Estimated by a model fitted to DFT

crystal, method, interface separation energy [J/m^2]
film of hexagonal VP(10-10) on antiperovskite Ti3AlN(100), ML-r2SCAN+rVV10, 2.93